# Surrogate-model predictions for possibly hypothetical materials

We ran ML-r²SCAN with HSE06 band edges on Ga replacing Zn (Ga_Zn) in monoclinic S1 Te2 Zn3 in Cc (remark: further charges may be stable) and found that its charge-state transition level (+1/0) referenced to the VBM is 2.0 eV. When α2-Ti3Al (0001) deposited on anti-Ruddlesden-Popper Ca4P2O (001) is calculated with ML-r²SCAN+rVV10 (remark: this method failed a lab check), the interface separation energy is 1.5 J m⁻².